crystal & theory & remark & modulus of elasticity in tension [GPa] \\
\hline
amorphous Te44Ti38Ge18 oxide & ML-r2SCAN+rVV10 & a learned potential made the glass & 63 \\
NiAlSi metallic glass (atomic ratio Ni:Al:Si = 54:37:9) & ML-r2SCAN & a learned potential made the glass; the modulus is about 15% above a fully relaxed glass's & 139 \\